Estimates, from a fitted model

Columns: ML-estimated lattice constant [Å]; ML-estimated Vickers hardness H_V [GPa]
GeCaTl (P63/mmc, No. 194) is 4.50, 1.62
Ti5RuSb2 (I4/mcm, No. 140) is 9.1, 6.2
Nd2Mn3Ag9P7 (P-6, No. 174) is 9.8, 2.87
Co2Si3Se3 (R3, No. 146) is 7.4, 7.8
Na0.94Fe0.06I (F-43m, No. 216) is 9.4, 0.349
Rb2SI2Br4 (Fm-3m, No. 225) is 10.4, 0.76
TiFe4Ge3 (P63/mmc, No. 194) is 4.99, 8.1
Ce0.53La0.47 (Fm-3m) is 5.27, 0.369
SbTe0.9O0.1 (P-3m1, No. 164) is 4.31, 0.82
InFe21B20 (Pm-3m) is 4.36, 15.4
TaPdSn2 (P63/mmc) is 4.46, 3.57
CaCd3Si4O12 (Im-3, No. 204) is 9.8, 7.6
Sr0.98Mn0.02Co2As2Sn0.015 (I4/mmm) is 3.97, 4.80
vacancy-ordered double perovskite Cs2NbCl6 is 10.4, 1.11
KTbS2O8 (I41/a, No. 88) is 6.06, 2.75
Rb2SnBr4Cl2 (Fm-3m, No. 225) is 10.3, 0.69
Cs0.01Ni0.04Ag1.99Zn0.96SnS4 (I-4, No. 82) is 5.75, 2.10
Mn3Si2S6 (P-31c, No. 163) is 6.8, 2.84
Ni2Rh3 (P4/mbm, No. 127) is 4.18, 1.65
FeRuSb2 (Im-3, No. 204) is 6.3, 5.0
GaPdCl4 (P-42c) is 6.8, 1.56
DyCdPSe (P4/nmm, No. 129) is 4.21, 3.34
Sc3Al2Cr6 (Im-3m, No. 229) is 6.9, 5.6
NdBi12Ru4 (Im-3) is 9.6, 2.31
Bi2Te1.93S1.07 (R-3m, No. 166) is 4.23, 1.07
BaCu2Si2 (I4/mmm) is 4.33, 5.1
MnSn(PbO3)2 (P4mm) is 4.84, 4.74
BaCo2P1.72V0.28O8 (R-3, No. 148) is 5.52, 5.7
V2PdO6 (P-31m, No. 162) is 5.24, 7.3
BaSn2.9In0.1 (P63/mmc, No. 194) is 8.7, 1.42
Zr0.7Mn2Si0.3Rh (F-43m, No. 216) is 7.4, 8.3
HgAuPd2 (Fm-3m, No. 225) is 5.09, 1.69